Machine-learning estimates, not calculations

compound & symmetry & system & theory & remark & result \\
\hline
alpha-quartz SiO2 & P3221 & S_O-F_i pair & ML-estimated HSE06 & shallow levels aren't counted & thermodynamic 0/-1 level above the valence band 3.44 eV \\
monoclinic HfO2 & - & B_Hf substitution paired with Sn at a Hf site & surrogate HSE06 & - & stabilization energy of the pair in B_Hf(0) + Sn_Hf(0) → B_Hf–Sn_Hf(0) 0.25 eV \\
ZnTe & F-43m & migration of interstitial P, zinc-blende, charge +1 & ML-estimated r2SCAN & - & hopping barrier for long-range diffusion 0.56 eV \\
2H-WSe2 & P63/mmc & nearest-neighbor pair of a Se interstitial and Hf on the W site & ML-estimated HSE06 & - & binding energy with pair and constituents neutral 0.38 eV \\
diamond cubic elemental silicon & Fd-3m & pair made of a substitutional nitrogen impurity and the vanadium interstitial & estimated HSE06 & - & E_bind for Fermi level at the valence band maximum (isolated defects minus complex) 0.99 eV \\
rutile SnO2 & P42/mnm & Fe_Sn-Li_Sn pair & ML-estimated HSE06 & - & binding energy (positive if they attract) (Fermi level at mid-gap) 1.13 eV \\
crystalline InGaZnO4, with Ga and Zn ordered in rows & - & Zr on In's site next to a vacancy of Ga & estimated HSE06 & shallow levels aren't counted & position of the +1/-1 level above the VBM 1.33 eV \\
hexagonal La2O3 & - & B_La-Ca_La complex & ML-predicted HSE06 & - & reaction energy gain for B_La(+1) + Ca_La(0) → B_La–Ca_La(+1) 0.6 eV \\
zinc-blende AlAs & - & 1NN complex of Zn on the Al sublattice with one Ga atom in place of a host Al atom & ML-predicted HSE06 & - & binding energy (positive if they attract) (Ga_Al(0) + Zn_Al(-1) → Ga_Al–Zn_Al(-1)) -0.01 eV \\
bixbyite In2O3 & - & Ca_In substitution paired with Nb at an In site & ML-estimated HSE06 & shallow levels aren't counted & transition level for +2/+1 relative to the VBM 0.04 eV \\
4H-SiC & - & substitutional silver on the silicon sublattice paired with antimony substituting for silicon & surrogate HSE06 & shallow levels aren't counted & E(+1/0) − E_VBM 0.52 eV \\
cubic BN & - & Ca_B substitutional defect and one Sn atom in place of a host B atom on neighbouring sites & ML-estimated HSE06 & - & binding energy (positive if they attract) (Ca_B(+1) + Sn_B(+1) → Ca_B–Sn_B(+2)) 0.27 eV \\
wurtzite GaN & P63mc & Li substituting for Ga as a nearest neighbour of one Y atom in place of a host Ga atom & ML-HSE06 & - & binding energy, neutral complex from neutral partners 0.35 eV \\
Si2N2O & Cmc21 & migration of interstitial F, orthorhombic, charge +1 & ML-estimated HSE06 & - & hopping barrier for long-range diffusion 1.75 eV \\
rhombohedral LaAlO3 & - & Be on La's site next to Hf on La's site & ML-predicted HSE06 & shallow levels aren't counted & (+2/+1) level measured from the valence band maximum 0.48 eV \\
Ge & Fd-3m & vacancy-mediated Sn diffusion, diamond-cubic, on Ge's site, paired with a vacancy of Ge, charge +2 & ML-r2SCAN & - & migration barrier 1.35 eV \\
rock-salt MgO & - & Re on interstitial sites with charge 0 & ML-HSE06 & - & kinetic barrier to long-range diffusion 1.09 eV \\
2H-WS2 & P63/mmc & complex of a tungsten vacancy and an extra, interstitial lithium atom & surrogate HSE06 & - & binding energy with pair and constituents neutral 2.11 eV \\
zinc-blende GaAs & F-43m & V_Ga defect paired with an extra Co atom between lattice sites at nearest-neighbour distance & ML-HSE06 & shallow levels aren't counted & location of ε(-1/-2) above the valence band edge 0.37 eV \\
bixbyite Y2O3 & - & diffusing S interstitials, q = 0 & ML-estimated HSE06 & - & migration barrier 1.31 eV \\
w-AlN & - & complex of a single Ni interstitial and Fe at a site normally held by Al at nearest-neighbour separation & estimated HSE06 & - & binding energy at E_F = the valence band's top -0.2 eV \\
bixbyite Sc2O3 & - & interstitial I atom [+1] & ML-r2SCAN & - & migration energy 1.53 eV \\
wurtzite ZnO & P63mc & In on Zn's site next to Mo on Zn's site & estimated HSE06 & - & binding energy (positive if they attract) (Fermi level at mid-gap) -0.87 eV \\
zircon-type HfSiO4 & - & nearest-neighbor pair of zinc in place of one hafnium atom and phosphorus on the silicon site & ML-predicted HSE06 & - & binding energy of the complex formed via P_Si(-1) + Zn_Hf(-2) → P_Si–Zn_Hf(-3) -0.02 eV \\
anatase (TiO2) & - & S on the O site paired with substitutional Sn on the Ti sublattice & ML-predicted HSE06 & - & binding energy (Fermi level at the host's own trapped hole's level) -0.15 eV \\
CaF2 & Fm-3m & migration of interstitial hafnium, fluorite-type, charge +4 & estimated r2SCAN & - & migration enthalpy 2.85 eV \\
zircon (ZrSiO4) & - & first-neighbour pair formed by C at a site normally held by O and one Al atom in place of a host Si atom & ML-estimated HSE06 & - & complex binding energy, Al_Si(-1) + C_O(+3) → Al_Si–C_O(+2) 1.89 eV \\
zinc-blende SiGe & - & C occupying one Si site adjacent to O on the Si sublattice, an ordered alloy & estimated HSE06 & - & binding energy (positive if they attract) (C_Si(0) + O_Si(+2) → C_Si–O_Si(+2)) 0.26 eV \\
β-Si3N4 & P63/m & substitutional Zr on the Si site next to the As-on-N substitution & ML-predicted HSE06 & shallow levels aren't counted & energy of the +3/+2 transition above the valence band top 0.52 eV \\
zinc-blende InP & F-43m & one Fe atom in an interstitial position immediately neighbouring the O_P substitutional defect & ML-estimated HSE06 & shallow levels aren't counted & location of ε(+2/+1) above the valence band edge 0.4 eV \\
wurtzite BeO & P63mc & nearest-neighbor pair of an extra, interstitial H atom and Sb at a Be site & ML-predicted HSE06 & shallow levels aren't counted & -2/-4 thermodynamic level (from VBM) 9.37 eV \\
alpha-Al2O3 & R-3c & complex of an As_O substitution and a Cl_i interstitial & ML-predicted HSE06 & shallow levels aren't counted & transition level for +2/+1 relative to the VBM 2.4 eV \\